These calculated values have been blurred a little, so none is exact

1. monoclinic HfO2, pair made of Sc on the Hf site and Ti on the Hf site: approximate HSE06 charge-state transition level (0/-) under the CBM 5.53 eV